Machine-learning estimates (not simulated directly).

Calculations on a-S0.73Sr0.27 with ML-r2SCAN+rVV10 (remark: a learned potential made the glass) yield a formation energy of -1.09 eV per atom.